Estimates from a network trained on simulations for real and hypothetical materials (not calculations)

Sr5Ge3 on AlGaN2(0001) by ML-DFT (r2SCAN) => areal energy density of the interface 1.1 J/m^2
Pt₅Ga₃/InAlP₂(110) interface by ML-DFT (r2SCAN) => areal energy density of the interface 0.3 J/m^2
Zr2Si on InAs(001) by ML-DFT (r2SCAN) => areal energy density of the interface 0.0 J/m^2
Rh₂Sb/SiGe(110) interface by ML-DFT (r2SCAN) => areal energy density of the interface -0.6 J/m^2
MgGa₂/Si(001) interface, with Mo segregation by ML-DFT (r2SCAN) => areal energy density of the interface 0.8 J/m^2
NbCr₂/GaSb(001) interface by ML-DFT (r2SCAN) => areal energy density of the interface 0.8 J/m^2
ZrNi₂Si₂/InP(110) interface by ML-DFT (r2SCAN) => areal energy density of the interface 0.9 J/m^2
YRh2 on Ga2AsP(110) by ML-DFT (r2SCAN) => areal energy density of the interface 0.1 J/m^2
NbPtSi/β-Ga₂O₃(100) interface by ML-DFT (r2SCAN) => areal energy density of the interface 0.8 J/m^2
HfW₂/β-Ga₂O₃(001) interface by ML-DFT (r2SCAN) => areal energy density of the interface -1.8 J/m^2
Zr₂Rh/H-terminated diamond(110) interface by ML-DFT (r2SCAN) => areal energy density of the interface 0.8 J/m^2
RuSb/Cd₂SeTe(001) interface by ML-DFT (r2SCAN) => areal energy density of the interface 0.7 J/m^2
TiSi₂/GaN(101̄0) interface by ML-DFT (r2SCAN) => areal energy density of the interface 1.2 J/m^2
YRh5 on 6H-SiC(000-1) by ML-DFT (r2SCAN) => areal energy density of the interface -0.5 J/m^2
La₂Ni₃/Si(110) interface, with Te segregation by ML-DFT (r2SCAN) => areal energy density of the interface -1.3 J/m^2
PtGe₂/BAs(001) interface by ML-DFT (r2SCAN) => areal energy density of the interface 0.7 J/m^2
Nb₃Sb/3C-SiC(001) interface by ML-DFT (r2SCAN) => areal energy density of the interface 2.0 J/m^2
ScPd/Si(001) interface by ML-DFT (r2SCAN) => areal energy density of the interface 0.2 J/m^2
GdB₂/c-BN(001) interface by ML-DFT (r2SCAN) => areal energy density of the interface 3.3 J/m^2
ZrIr₃/AlGaSb₂(110) interface by ML-DFT (r2SCAN) => areal energy density of the interface 0.6 J/m^2
TiAl2 on CdSe(10-10) by ML-DFT (r2SCAN) => areal energy density of the interface 0.7 J/m^2
PdPb₂/ZnO(0001) interface by ML-DFT (r2SCAN) => areal energy density of the interface 1.0 J/m^2
Os/6H-SiC(0001̄) interface by ML-DFT (r2SCAN) => areal energy density of the interface 2.0 J/m^2
LaC₂/Ga₂AsSb(110) interface by ML-DFT (r2SCAN) => areal energy density of the interface -0.3 J/m^2